# Values estimated by a neural network for possibly hypothetical materials (not simulated directly)

Calculations on a substitutional P impurity at the S site in Cu2MgS3SeSi (Cm, No. 8) (in the growth environment that most promotes this defect) with ML-r²SCAN with HSE06 band edges (remark: further charges may be stable) yield a formation energy with the Fermi level at midgap of 0.86 eV.
With ML-r²SCAN+rVV10, we obtain for a-Si0.61B0.22Ti0.17O1.89 (remark: a learned potential made the glass) a density of 2.32 g/cm3.
With ML-HSE06, on the structure from r²SCAN+rVV10, we obtain for Mg12RhS3Te17Zn7 (P1, No. 1) an electronic dielectric constant of 5.83.
Calculations on LaMg2Cu9 (R-3m) with ML-r²SCAN yield a formation energy of -0.11 eV/atom.
Calculations on InGaP2(001) (P-4m2) [zincblende (100)]/Cd2GeAs4(001) (Pnma) with ML-r²SCAN+rVV10 with HSE06 band edges yield a valence band offset Ev(InGaP2) − Ev(Cd2GeAs4) of -0.29 eV.
Calculations on MgGeP2(001) (I-42d)/SnS2(0001) (P-3m1) with ML-r²SCAN+rVV10 (remark: this method failed a lab check) yield an interface separation energy of 0.74 J/m^2.
Calculations on CuGeLa (Pnma, No. 62) with ML-r²SCAN, from the Fermi surface yield a direction-averaged plasma frequency of 1.48 eV.
Calculations on Mo2O9VY (R3, No. 146) with ML-HSE06, on the structure from r²SCAN+U+rVV10 yield an electronic dielectric constant of 3.68.
Calculations on Ge4Te3Se (P-1) with ML-r²SCAN yield an effective hole mass of 0.266 m0.
Calculations on Zr(TeO3)2 (P21) with ML-r²SCAN (remark: without LO-TO splitting) yield a highest-frequency Γ mode without LO–TO splitting of 845 1/cm.
Calculations on a-Si0.86Al0.1Ca0.04O1.91 with ML-r²SCAN+rVV10 (remark: a learned potential made the glass) yield a density of 2.29 g/cm3.
With ML-r²SCAN+rVV10, we obtain for amorphous Si77Hf23 oxynitride with 29% N (remark: a learned potential made the glass) a density of 4.12 g/cm3.
With ML-r²SCAN+rVV10 with HSE06 band edges, we obtain for Ba3SiO5(001) (I4/mcm)/FeP2(010) (Pnnm) a valence band offset Ev(Ba3SiO5) − Ev(FeP2) of -0.50 eV.
Calculations on Pnma TiSi(210) on Fm-3m K2Te(110) with ML-r²SCAN+rVV10 with HSE06 band edges (remark: this method failed a lab check) yield an n-type SBH of 0.78 eV.
Calculations on the (20-21) surface of Rh3Cu (P63/mmc) with ML-r²SCAN yield a WF of 5.05 eV.
Calculations on BeMn2Si3 (I41md, No. 109) with ML-r²SCAN yield a formation energy of -0.23 eV/atom.